Surrogate-model predictions

formula, method, remark, interfacial work of separation [J m-2]
SrPd₅ (101̄0) grown on NaMgF₃ (010), surrogate r2SCAN+rVV10, this method failed a lab check: work of separation, 0.73
NiSb₂ (010) grown on Ti (0001), surrogate r2SCAN+rVV10, -, 3.12
P6/mmm TaB2(10-12) on I-42m Cu2CdSiTe4(001), surrogate r2SCAN+rVV10, this method failed a lab check: work of separation, 1.99
Pt₂B (0001) grown on Ba₂Nb₅O₉ (001), surrogate r2SCAN+rVV10, -, 2.01
ZnGa₂Te₄ (100) grown on InGaO₃ (112̄0), surrogate r2SCAN+rVV10, -, 0.53
TlBiS₂ (101̄1) grown on Ca₂PI (0001), surrogate r2SCAN+rVV10, -, 0.32
P63/mmc Ta2GaC(0001) on F-43m InP(111)B, surrogate r2SCAN+rVV10, this method failed a lab check: work of separation, 3.66
NiAl (110) on an α-silicon nitride-type Si₃N₄ (0001) substrate, surrogate r2SCAN+rVV10, this method failed its lab check, 1.82
NdPdBi (110) grown on NaHoS₂ (101̄4), surrogate r2SCAN+rVV10, -, 0.89
MnBi (101̄0) grown on FeCo (110), surrogate r2SCAN+rVV10, -, 2.42
P6/mmm ZrB2(0001) on I4/mcm Ir3Si(101), surrogate r2SCAN+rVV10, -, 6.37
ScPd₃ (111) grown on NiSi₂ (110), surrogate r2SCAN+rVV10, -, 3.23
P21/m V2O5(001) on C2/m MnPS3(001), surrogate r2SCAN+rVV10, -, 0.23
LuIr₂ (100) grown on Ti₂O₃ (011̄2), surrogate r2SCAN+rVV10, -, 2.95
V (111) grown on NbIr₃ (111), surrogate r2SCAN+rVV10, -, 5.2
Nb₃Pt (111) grown on GeSb₂Te₄ (0001), surrogate r2SCAN+rVV10, this method failed a lab check: work of separation, 2.81
R-3m Y2C(0001) on P63/mmc CuS(0001), surrogate r2SCAN+rVV10, -, 5.17
Nb₅Se₄ (100) grown on InBi (001), surrogate r2SCAN+rVV10, -, 0.37
TmTl (111) grown on VIr₃ (110), surrogate r2SCAN+rVV10, -, 3.93
Ir₃Si₄ (100) grown on Ta (110), surrogate r2SCAN+rVV10, -, 4.28
Pm-3m HfIr3(111) on R-3m As(0001), surrogate r2SCAN+rVV10, -, 2.38
TaNi₂ (001) grown on Y₆WO₁₂ (011̄2), surrogate r2SCAN+rVV10, this method failed a lab check: work of separation, 1.65
VIr₃ (111) grown on YbIn (110), surrogate r2SCAN+rVV10, -, 3.33
Y (0001) on a Pb-terminated PbTiO₃ (100) substrate, surrogate r2SCAN+rVV10, this method failed a lab check: a work of adhesion's change between two substrates, 1.86